The following values are all machine-learning estimates of the named functional's results, rather than calculations or measurements. Some random noise has been added.

ML-predicted HSE06 incremental binding energy (separate cluster and interstitial minus the combined complex, all neutral) for Si containing the Ta_i defect attached to the dopant-decorated vacancy Sb4V: about 1.88 eV.
In ML-predicted HSE06, the trapping energy (energy released when the neutral cluster binds one more neutral interstitial) associated with the Fe_i defect bound to a vacancy with four Te on neighbouring lattice sites in germanium is 1.9 eV.
What does ML-predicted HSE06 give for the defect-pair binding energy (all species neutral, positive for attraction) of Be on a host lattice site directly beside a substitutional Be atom in silicon? 0.7 eV.
With the ML-predicted HSE06 functional, the overall binding energy for the PCV complex in germanium (remark: all defects neutral) works out to 1.5 eV.
For the defect in silicon made by adding one N atom in an interstitial position to the Al3V complex, we find the ML-predicted HSE06 capture energy (drop in energy on adding one neutral interstitial to the neutral cluster) to be 5.0 eV.
Q: What is the ML-predicted HSE06 defect-defect binding energy for a complex of the C-on-Si substitution and the Br_Si substitutional defect at nearest-neighbour separation in SiGe (remark: all defects neutral)? A: 0.7 eV.
